a-SiO2/(Be,V)O_x/a-HfO2 (Be:V = 50:50 in the interlayer) by ML-r2SCAN meta-GGA (remark: a learned potential made the glass; this method failed a lab check; the HfO2 is largely crystalline) -> threshold shift -0.01 V
amorphous SiO2/HfO2 with an oxide layer of 50% Th and 50% Ta by ML-r2SCAN meta-GGA (remark: a learned potential made the glass; this method failed a lab check; the HfO2 is largely crystalline) -> threshold shift -0.25 V
a-SiO2/(B,Tl)O_x/a-HfO2 (B:Tl = 50:50 in the interlayer) by ML-r2SCAN meta-GGA (remark: a learned potential made the glass; this method failed a lab check; the HfO2 is largely crystalline) -> threshold shift -0.92 V
a-SiO2/MoO_x/a-HfO2 (10.9×10¹⁴ Mo atoms/cm² in the interlayer) by ML-r2SCAN meta-GGA (remark: a learned potential made the glass; this method failed a lab check; the HfO2 is largely crystalline) -> threshold shift -0.25 V
amorphous SiO2/HfO2 with an oxide layer of 75% Pr and 25% Li by ML-r2SCAN meta-GGA (remark: a learned potential made the glass; this method failed a lab check; the HfO2 is largely crystalline) -> threshold shift -0.72 V
a-SiO2/AlO_x/a-HfO2 (3.6×10¹⁴ Al atoms/cm² in the interlayer) by ML-r2SCAN meta-GGA (remark: a learned potential made the glass; this method failed a lab check; the HfO2 is largely crystalline) -> threshold shift 0.20 V
a-SiO2/(Mo,Pb)O_x/a-HfO2 (Mo:Pb = 75:25 in the interlayer) by ML-r2SCAN meta-GGA (remark: a learned potential made the glass; this method failed a lab check; the HfO2 is largely crystalline) -> threshold shift -0.47 V
amorphous SiO2/HfO2 with an oxide layer of 75% Ca and 25% In by ML-r2SCAN meta-GGA (remark: a learned potential made the glass; this method failed a lab check; the HfO2 is largely crystalline) -> threshold shift -0.73 V
a-SiO2/(Na,Ge)O_x/a-HfO2 (Na:Ge = 50:50 in the interlayer) by ML-r2SCAN meta-GGA (remark: a learned potential made the glass; this method failed a lab check; the HfO2 is largely crystalline) -> threshold shift -0.87 V
amorphous SiO2/HfO2 stack with an oxide layer whose cations are 50% beryllium and 50% lutetium at a combined areal density of 3.6×10¹⁴ cm⁻² by ML-r2SCAN meta-GGA (remark: a learned potential made the glass; this method failed a lab check; the HfO2 is largely crystalline) -> threshold shift -0.13 V
a-SiO2/(Mo,V)O_x/a-HfO2 (Mo:V = 75:25 in the interlayer) by ML-r2SCAN meta-GGA (remark: a learned potential made the glass; this method failed a lab check; the HfO2 is largely crystalline) -> threshold shift -0.24 V
a-SiO2/(B,Sn)O_x/a-HfO2 (B:Sn = 50:50 in the interlayer) by ML-r2SCAN meta-GGA (remark: a learned potential made the glass; this method failed a lab check; the HfO2 is largely crystalline) -> threshold shift -0.08 V
amorphous SiO2/HfO2 with an oxide layer of Al, at 10.9×10¹⁴ cations/cm² by ML-r2SCAN meta-GGA (remark: a learned potential made the glass; this method failed a lab check; the HfO2 is largely crystalline) -> threshold shift 0.20 V
a-SiO2/(Dy,Ge)O_x/a-HfO2 (Dy:Ge = 75:25 in the interlayer) by ML-r2SCAN meta-GGA (remark: a learned potential made the glass; this method failed a lab check; the HfO2 is largely crystalline) -> threshold shift -0.31 V
a-SiO2/(Mg,Al)O_x/a-HfO2 (Mg:Al = 75:25 in the interlayer) by ML-r2SCAN meta-GGA (remark: a learned potential made the glass; this method failed a lab check; the HfO2 is largely crystalline) -> threshold shift -0.25 V
amorphous SiO2/HfO2 with an oxide layer of 75% Nd and 25% Te by ML-r2SCAN meta-GGA (remark: a learned potential made the glass; this method failed a lab check; the HfO2 is largely crystalline) -> threshold shift -0.55 V
amorphous SiO2/HfO2 with an oxide layer of 75% Ra and 25% Ba by ML-r2SCAN meta-GGA (remark: a learned potential made the glass; this method failed a lab check; the HfO2 is largely crystalline) -> threshold shift -1.22 V
a-SiO2/(Sc,W)O_x/a-HfO2 (Sc:W = 75:25 in the interlayer) by ML-r2SCAN meta-GGA (remark: a learned potential made the glass; this method failed a lab check; the HfO2 is largely crystalline) -> threshold shift -0.12 V
a-SiO2/(Ta,Nb)O_x/a-HfO2 (Ta:Nb = 50:50 in the interlayer) by ML-r2SCAN meta-GGA (remark: a learned potential made the glass; this method failed a lab check; the HfO2 is largely crystalline) -> threshold shift -0.22 V
a-SiO2/(C,Po)O_x/a-HfO2 (C:Po = 75:25 in the interlayer) by ML-r2SCAN meta-GGA (remark: a learned potential made the glass; this method failed a lab check; the HfO2 is largely crystalline) -> threshold shift -1.04 V
amorphous SiO2/HfO2 with an oxide layer of 75% Mo and 25% Mg by ML-r2SCAN meta-GGA (remark: a learned potential made the glass; this method failed a lab check; the HfO2 is largely crystalline) -> threshold shift -0.25 V
a-SiO2/(Eu,Ge)O_x/a-HfO2 (Eu:Ge = 75:25 in the interlayer) by ML-r2SCAN meta-GGA (remark: a learned potential made the glass; this method failed a lab check; the HfO2 is largely crystalline) -> threshold shift -0.36 V
amorphous SiO2/HfO2 with an oxide layer of 75% Mo and 25% Te by ML-r2SCAN meta-GGA (remark: a learned potential made the glass; this method failed a lab check; the HfO2 is largely crystalline) -> threshold shift -0.49 V
a-SiO2/(In,Y)O_x/a-HfO2 (In:Y = 75:25 in the interlayer) by ML-r2SCAN meta-GGA (remark: a learned potential made the glass; this method failed a lab check; the HfO2 is largely crystalline) -> threshold shift -0.21 V
a-SiO2/(Ac,Ce)O_x/a-HfO2 (Ac:Ce = 75:25 in the interlayer) by ML-r2SCAN meta-GGA (remark: a learned potential made the glass; this method failed a lab check; the HfO2 is largely crystalline) -> threshold shift -0.56 V
amorphous SiO2/HfO2 with an oxide layer of 50% Lu and 50% Y by ML-r2SCAN meta-GGA (remark: a learned potential made the glass; this method failed a lab check; the HfO2 is largely crystalline) -> threshold shift -0.31 V
a-SiO2/(Bi,V)O_x/a-HfO2 (Bi:V = 50:50 in the interlayer) by ML-r2SCAN meta-GGA (remark: a learned potential made the glass; this method failed a lab check; the HfO2 is largely crystalline) -> threshold shift -0.46 V
a-SiO2/(Ba,Pa)O_x/a-HfO2 (Ba:Pa = 50:50 in the interlayer) by ML-r2SCAN meta-GGA (remark: a learned potential made the glass; this method failed a lab check; the HfO2 is largely crystalline) -> threshold shift -0.69 V
amorphous SiO2/HfO2 with an oxide layer of 75% Cs and 25% La by ML-r2SCAN meta-GGA (remark: a learned potential made the glass; this method failed a lab check; the HfO2 is largely crystalline) -> threshold shift -1.87 V
amorphous SiO2/HfO2 with an oxide layer of 50% B and 50% V, at 3.6×10¹⁴ cations/cm² by ML-r2SCAN meta-GGA (remark: a learned potential made the glass; this method failed a lab check; the HfO2 is largely crystalline) -> threshold shift -0.19 V
a-SiO2/(Ba,Th)O_x/a-HfO2 (Ba:Th = 50:50 in the interlayer) by ML-r2SCAN meta-GGA (remark: a learned potential made the glass; this method failed a lab check; the HfO2 is largely crystalline) -> threshold shift -0.94 V
a-SiO2/(C,Y)O_x/a-HfO2 (C:Y = 50:50 in the interlayer) by ML-r2SCAN meta-GGA (remark: a learned potential made the glass; this method failed a lab check; the HfO2 is largely crystalline) -> threshold shift -0.42 V